Machine-learning estimates, not calculations

{"compound": "zinc-blende GaP", "space_group": "F-43m", "system": "Sb on Ga's site next to a vacancy of Ga", "method": "surrogate DFT-HSE06", "complex binding energy for neutral defects (positive = bound) [eV]": 2.89}
{"compound": "sapphire (Al2O3)", "system": "indium–carbon defect pair (InAl–CAl)", "method": "estimated DFT-HSE06", "complex binding energy for Fermi level at the valence band maximum (positive = bound) [eV]": 0.2}
{"compound": "α-quartz SiO2", "space_group": "P3221", "system": "carbon–vacancy defect pair (C_i–Vac_Si)", "method": "surrogate DFT-HSE06", "complex binding energy for neutral defects (positive = bound) [eV]": 6.48}
{"compound": "InGaZnO4", "space_group": "P2/m", "system": "Sn on In's site next to Sr on Ga's site, an ordered alloy", "method": "estimated DFT-HSE06", "complex binding energy for Sn_In• + Sr_Ga× -> (Sn_In-Sr_Ga)• (positive = bound) [eV]": 0.13}